Machine-learned estimates follow: all values approximate what the named method would give, and none is a calculation or measurement. Some random noise has been added.

For a system consisting of the vacancy-dopant cluster InZn3V in Ge, the ML-HSE06 hybrid DFT cluster binding energy (isolated neutral vacancy and dopants minus the neutral cluster) is 3.8 eV.
Result for the Ru2Si (Co2Si type)/Ge(111) interface with an interstitial Pd atom (remark: an idealized interface), ML-r2SCAN meta-GGA level, interface segregation energy (lowest-energy interface site minus semiconductor bulk site): -1.52 eV.
Next is Te on Si's site next to Zn on Si's site in diamond cubic Si (Fd-3m), where ML-HSE06 hybrid DFT puts the binding energy (positive if they attract) (between neutral defects) at 2.9 eV.
Applied to the Na-B pair (Na(Si)–Bᵢ) in diamond cubic Si, ML-HSE06 hybrid DFT gives the binding energy E_b (neutral pair from neutral constituents, positive = bound) as about 4.60 eV.
If you need the incremental binding energy (separate cluster and interstitial minus the combined complex, all neutral) for a single N interstitial attached to a vacancy decorated with four S on adjacent substitutional sites in Si, ML-HSE06 hybrid DFT gives -1.63 eV.
Our ML-r2SCAN meta-GGA estimate of the interface segregation energy (referenced to the dopant inside the semiconductor, negative if the best interface site attracts it) for a single Mn interstitial where a-Al0.8Y0.2O1.5 meets Ge(001) (remark: an idealized interface; a learned potential made the glass) is about -1.1 eV.
The entry for the Co(0001)/Al-ended 211 MAX-type V2AlC(0001) interface with 8.0 Mg atoms per square nanometre (remark: not checked against measurements) records the ML-r2SCAN meta-GGA relaxed film-substrate work of separation as 1.56 J/m2.
ML-HSE06 hybrid DFT | the chromium–boron complex (Cr$_{\mathrm{Hf}}$–B$_{\mathrm{i}}$) in monoclinic hafnia (P2$_1$/c) | binding energy E$_b$ for neutral defects (energy cost of separating the pair) | 5.3 eV
The value we adopt for the ML-HSE06 hybrid DFT pair binding strength (energy by which the neutral pair lies below its separate neutral constituents) of Al at a site normally held by W directly beside an extra Co atom on the monolayer in ML WSe2 is about 3.2 eV.
Applied to the complex formed when the Cu_i defect joins the vacancy-dopant cluster Se4V in diamond-cubic Ge (Fd-3m), ML-HSE06 hybrid DFT gives the interstitial binding energy (relative to the existing neutral cluster and a distant neutral interstitial, positive if bound) as about 1.5 eV.
If ML-HSE06 hybrid DFT is used for the (B_i–Nb_i) defect complex in C-type scandium(III) oxide, the resulting binding energy (positive if they attract) (between neutral defects) is 1.40 eV.
At the ML-HSE06 hybrid DFT level, the binding energy Eb (neutral defects, positive = bound) for the (Nb_i + Ti_i) complex in 2H-WSe2 is about 1.3 eV.
The value we adopt for the ML-HSE06 hybrid DFT Eb (neutral defects, positive means attraction) of the Tiᵢ–Y(Ge) complex in α-germanium is 2.14 eV.
For Li on Sc's site next to Ta on Sc's site in cubic Sc2O3 (Ia-3), we find the ML-HSE06 hybrid DFT E_bind (positive if bound) for neutral defects to be 5.7 eV.
Going by ML-r2SCAN+rVV10, the interfacial work of separation (both surfaces relaxed, impurity retained by the one that binds it more strongly) for Nb(110) on β-YF3-type YF3(010) with Zr at an areal density of 12.0 nm^-2 between them (remark: this method failed a lab check: a work of adhesion's change between two substrates) should be 0.7 J/m2.
